Calculated results with some random noise added

crystal, system, theory, remark, result
4H-SiC, S on C's site next to Sc on Si's site, approximate HSE06, -, binding energy with the Fermi level at mid-gap 1.23 eV
monoclinic HfO2, Si on Hf's site next to W on Hf's site, approximate HSE06, some electrons of Si_Hf(-2) may be the host's own, charge-conserving binding energy for Si_Hf(-2) + W_Hf(-1) + e⁻ → Si_Hf–W_Hf(-4) -0.4 eV